1. triclinic Ga₇O₄(AsO₄)₄ in P1̄: ML-r²SCAN magnetic moment 0.00 Bohr magnetons per atom